Ba6Sr4In2Sn in P2_1/m by ML-r2SCAN meta-GGA → ρλ along the worst axis 173 ×10⁻¹⁶ Ω m²
VNi5Al4 in P4/mmm by ML-r2SCAN meta-GGA → ρλ along the worst axis 15.9 ×10⁻¹⁶ Ω m²
WMnCo in Imma by ML-r2SCAN meta-GGA → ρλ along the worst axis 17.5 ×10⁻¹⁶ Ω m²
Sr2PdSn6 in Amm2 by ML-r2SCAN meta-GGA → ρλ along the worst axis 93 ×10⁻¹⁶ Ω m²
Ta6V9Si10 in P6/mmm by ML-r2SCAN meta-GGA → ρλ along the worst axis 26.0 ×10⁻¹⁶ Ω m²
BaIr2Zn2 in I4/mmm by ML-r2SCAN meta-GGA → ρλ along the worst axis 84 ×10⁻¹⁶ Ω m²
Co3Si4Ge2Au6 in P4/mbm by ML-r2SCAN meta-GGA → ρλ along the worst axis 37.0 ×10⁻¹⁶ Ω m²
Ni9YGe2 in P4/mmm by ML-r2SCAN meta-GGA → ρλ along the worst axis 28.9 ×10⁻¹⁶ Ω m²
Ba2MnGaSn3Bi3 in Amm2 by ML-r2SCAN meta-GGA → ρλ along the worst axis 101 ×10⁻¹⁶ Ω m²
Mn5TiP in P4/mmm by ML-r2SCAN meta-GGA → ρλ along the worst axis 21.5 ×10⁻¹⁶ Ω m²
Mn2VIr6 in P-31m by ML-r2SCAN+rVV10 → ρλ along the worst axis 18.2 ×10⁻¹⁶ Ω m²
Ba3In3Bi2As2 in P-6 by ML-r2SCAN+rVV10 → ρλ along the worst axis 214 ×10⁻¹⁶ Ω m²
Ca2Cs2Sn in C2/c by ML-r2SCAN meta-GGA → ρλ along the worst axis 185 ×10⁻¹⁶ Ω m²
Ba6Sr10Zn13Au2 in Cmmm by ML-r2SCAN meta-GGA → ρλ along the worst axis 41.1 ×10⁻¹⁶ Ω m²
Ca2InSbP in P2_1/m by ML-r2SCAN+rVV10 → ρλ along the worst axis 228 ×10⁻¹⁶ Ω m²
Nb3GaB8 in R-3m by ML-r2SCAN meta-GGA → ρλ along the worst axis 17.5 ×10⁻¹⁶ Ω m²
Ca2Zn3Ni3SnAu in P-4m2 by ML-r2SCAN meta-GGA → ρλ along the worst axis 20.1 ×10⁻¹⁶ Ω m²
Ti3Pd3AlSi2 in P-62m by ML-r2SCAN meta-GGA → ρλ along the worst axis 36.2 ×10⁻¹⁶ Ω m²
TaH3 in P63/mmc by ML-r2SCAN meta-GGA → ρλ along the worst axis 50 ×10⁻¹⁶ Ω m²
Y3Os in I4_1/a by ML-r2SCAN meta-GGA → ρλ along the worst axis 39.4 ×10⁻¹⁶ Ω m²
Y3Sc15In7 in P-62m by ML-r2SCAN meta-GGA → ρλ along the worst axis 71 ×10⁻¹⁶ Ω m²
ordered BiIn0.5Ga1.5 in Fmmm by ML-r2SCAN meta-GGA → ρλ along the worst axis 15.5 ×10⁻¹⁶ Ω m²
MnMo5Ru6 in Immm by ML-r2SCAN meta-GGA → ρλ along the worst axis 18.9 ×10⁻¹⁶ Ω m²
Pt2AgGe4 in C2/m by ML-r2SCAN meta-GGA → ρλ along the worst axis 24.0 ×10⁻¹⁶ Ω m²